All results below come from a machine-learned surrogate that estimates what the named method would give; none is a calculation or measurement. Some random noise has been added.

Evaluating the pair binding energy (neutral pair from neutral constituents, positive = bound) for a complex of Ru in an interstitial position and Na replacing Zn in cubic zinc monosulfide with estimated HSE06 gives about 3.56 eV.
For reference, the estimated HSE06 Eb (neutral pair from neutral constituents, energy released on pairing) for Al at an interstitial site next to the Hf vacancy (Al_{i}–V_{Hf}) in hafnium zirconate (#7, ordered arrangement of the alloy atoms) is 10.2 eV.
Question: For a single La atom replacing W next to one Cr atom adsorbed on the sheet in ML WSe2, what is the complex binding energy (sum of the two neutral formation energies minus that of the neutral pair) in estimated HSE06? Answer: about 2.16 eV.
Property: binding energy Eb for neutral pair from neutral constituents (energy released on pairing); system: a vacancy of Si next to Ga on Si's site in beta-Si3N4 (P63/m); estimated HSE06 value: 0.83 eV.
The association energy for neutral pair from neutral constituents (positive means attraction) obtained with estimated HSE06 for a pair made of a lithium atom occupying a silicon lattice site and a zinc atom occupying a nitrogen lattice site in sinoite (disilicon dinitride oxide) is 6.95 eV.
